Machine-learning estimates, not calculations

ML-predicted r2SCAN+rVV10 gives ScSe(100) [Fm-3m] on ErSb(100) [Fm-3m] a work of separation of 0.82 J/m².

ML-predicted r2SCAN+rVV10 gives Cu2O(111) [Pn-3m] on GaS(0001) [P6_3/mmc] a work of separation of 0.59 J/m².